Machine-learning estimates, not calculations

hexagonal GaN, single In atom replacing Ga in the first coordination shell of an interstitial Mn atom; ML-predicted HSE06; defect-pair binding energy for In_Ga(0) + Mn_i(+2) → In_Ga–Mn_i(+2) 0.05 eV
β-Si3N4, calcium in place of one silicon atom next to substitutional magnesium on the silicon sublattice; ML-HSE06; binding energy (positive if they attract) (between neutral defects) 1.92 eV
quartz (SiO2) [P3221], nearest-neighbor pair of phosphorus at an oxygen site and fluorine replacing an oxygen atom; ML-estimated HSE06; binding energy (positive if they attract) (F_O(+1) + P_O(+1) → F_O–P_O(+2)) -0.31 eV
4H-SiC, Co on C's site next to interstitial Li; ML-estimated HSE06; binding energy (positive if they attract) (between neutral defects) 2.66 eV
wurtzite AlN, I on N's site next to Ta on Al's site; estimated HSE06 (remark: shallow levels aren't counted); thermodynamic +4/+3 level above the valence band 2.69 eV
zinc-blende SiGe, bismuth in place of one germanium atom paired with a scandium atom occupying a silicon site, an ordered alloy; surrogate HSE06; fixed-charge binding energy (q = 0) 0.52 eV
MgO, Cl atom at an interstitial site in the +3 charge state, rock-salt; ML-predicted r2SCAN; migration energy 2.47 eV
beta-Ga2O3 [C2/m], Sn-on-Ga substitution with interstitial Li as its nearest neighbour; ML-estimated HSE06; fixed-charge binding energy (q = 0) -0.27 eV
Si [Fd-3m], Ag interstitial [0], diamond-cubic; ML-estimated r2SCAN; long-range migration barrier 0.36 eV
zinc-blende GaP, nearest-neighbour pair of Si substituting for Ga and an interstitial C atom; ML-HSE06; binding energy (positive if they attract) (between neutral defects) 1.78 eV
GeO2 [P3121], interstitial carbon diffusion, α-quartz, charge 0; ML-r2SCAN; kinetic barrier to long-range diffusion 1.52 eV
crystalline InGaZnO4, with Ga and Zn ordered in rows, one K atom in place of a host Ga atom with Sr occupying one Ga site as its nearest neighbour; ML-predicted HSE06; binding energy (positive if they attract) (K_Ga(0) + Sr_Ga(-1) → K_Ga–Sr_Ga(-1)) 0.68 eV
rhombohedral perovskite LaAlO3, N at an O site next to a Fe atom at an interstitial site; surrogate HSE06 (remark: shallow levels aren't counted); +3/+2 level, VBM-referenced 1.28 eV
bulk 2H-WSe2, W at an interstitial site with one Fe atom in place of a host W atom as its nearest neighbour; ML-HSE06; binding energy (positive if they attract) (between neutral defects) 1.95 eV
monoclinic HfO2, substitutional B on the Hf sublattice paired with In at a Hf site; estimated HSE06 (remark: shallow levels aren't counted); E(+1/0) − E_VBM 0.63 eV
bulk 2H-MoS2, Sn on the Mo sublattice directly beside a single C atom replacing S; ML-HSE06; binding energy when E_F lies at the conduction band's bottom -0.37 eV